Estimates for ideal, clean interfaces

cubic Mg2Si(110)/tetragonal InGaSb2(100) [zincblende (110)] | ML-r2SCAN+rVV10 | ideal work of separation 1.43 J/m^2
orthorhombic TlI(001)/trigonal SrMg2As2(0001) | ML-r2SCAN+rVV10 | ideal work of separation 0.48 J/m^2
P63/mcm Y5Si3(0001) on P-6m2 WC(10-10) | ML-r2SCAN+rVV10 | ideal work of separation 3.02 J/m^2
P21/m TaSe3(001) on Pa-3 PdAs2(110) | ML-r2SCAN+rVV10 | ideal work of separation 0.67 J/m^2
tetragonal PdHg(101)/tetragonal LuVO4(100) | ML-r2SCAN+rVV10 (remark: this method failed a lab check: work of separation) | ideal work of separation 0.55 J/m^2
rhombohedral NaBiO3(0001)/cubic CdTe(111)A | ML-r2SCAN+rVV10 | ideal work of separation 0.5 J/m^2
orthorhombic RuAs2(010)/SiO2(110) (I-42d) | ML-r2SCAN+rVV10 | ideal work of separation 0.88 J/m^2
monoclinic Cu6Sn5(100)/cubic KH(110) | ML-r2SCAN+rVV10 (remark: this method failed a lab check: work of separation) | ideal work of separation 0.91 J/m^2
La(111)/WSi2(110) stack | ML-r2SCAN+rVV10 (remark: this method has passed no lab check, and failed one on pairs that react) | ideal work of separation 2.85 J/m^2
cubic CuI(110)/rhombohedral RbLuSe2(10-14) | ML-r2SCAN+rVV10 | ideal work of separation 0.38 J/m^2
TiAl(101)/ZnF2(110) stack | ML-r2SCAN+rVV10 (remark: this method failed a lab check: a work of adhesion's change between two substrates) | ideal work of separation 1.17 J/m^2
hexagonal Ti2AlN(0001)/tetragonal ZrS(001) | ML-r2SCAN+rVV10 | ideal work of separation 2.94 J/m^2
Pnnm PtO2(010) on Fm-3m RbI(110) | ML-r2SCAN+rVV10 | ideal work of separation 0.4 J/m^2
cubic MgPd(100)/hexagonal NbGe2(0001) | ML-r2SCAN+rVV10 | ideal work of separation 3.03 J/m^2
orthorhombic Cu3Al(001)/tetragonal Ga2Te5(100) | ML-r2SCAN+rVV10 (remark: this method failed a lab check: work of separation) | ideal work of separation 0.95 J/m^2
rhombohedral RbSmS2(10-11)/trigonal CaMg2As2(10-11) | ML-r2SCAN+rVV10 | ideal work of separation 0.69 J/m^2
cubic GaN(100)/tetragonal InGaSb2(100) [zincblende (110)] | ML-r2SCAN+rVV10 | ideal work of separation 2.1 J/m^2
orthorhombic Cd2GeAs4(100)/hexagonal SrAgP(0001) | ML-r2SCAN+rVV10 | ideal work of separation 1.06 J/m^2
CuZn(110)/MgB-terminated MgB2(10−14) stack | ML-r2SCAN+rVV10 (remark: this method has passed no lab check, and failed one on pairs that react) | ideal work of separation 2.25 J/m^2
Pm-3n Nb3Sn(100) on Fd-3m YRh2(100) | ML-r2SCAN+rVV10 | ideal work of separation 4.63 J/m^2
P21/m ZrTe3(001) on P63/mmc Cd(10-10) | ML-r2SCAN+rVV10 | ideal work of separation 0.65 J/m^2
Fm-3m Ir(111) on R-3m KErTe2(10-14) | ML-r2SCAN+rVV10 (remark: this method failed a lab check: work of separation) | ideal work of separation 1.62 J/m^2
cubic CuAu3(100)/cubic ZnSe(100) | ML-r2SCAN+rVV10 (remark: this method failed a lab check: work of separation) | ideal work of separation 1.41 J/m^2
tetragonal TiGa3(001)/hexagonal Ta5N6(0001) | ML-r2SCAN+rVV10 | ideal work of separation 2.53 J/m^2
cubic ZrMo2(100)/hexagonal Zn(0001) | ML-r2SCAN+rVV10 | ideal work of separation 3.25 J/m^2
P63/mmc Hf(10-11) on Fm-3m Au(111) | ML-r2SCAN+rVV10 | ideal work of separation 3.96 J/m^2
F-43m CdSe(110) on R3c BiAlO3(11-20) | ML-r2SCAN+rVV10 | ideal work of separation 0.81 J/m^2
cubic CdSe(111)A/tetragonal FeGa3(111) | ML-r2SCAN+rVV10 | ideal work of separation 1.19 J/m^2
cubic HfRu(100)/orthorhombic CaPtO3(011) | ML-r2SCAN+rVV10 (remark: this method failed a lab check: work of separation) | ideal work of separation 6.36 J/m^2
SiO2(100) (P43212)/trigonal SrMg2As2(0001) | ML-r2SCAN+rVV10 | ideal work of separation 2.71 J/m^2
orthorhombic CsS(011)/cubic ScN(100) | ML-r2SCAN+rVV10 | ideal work of separation 0.35 J/m^2
Ca(001)/CoSi2(110) stack | ML-r2SCAN+rVV10 (remark: this method has passed no lab check, and failed one on pairs that react) | ideal work of separation 2.31 J/m^2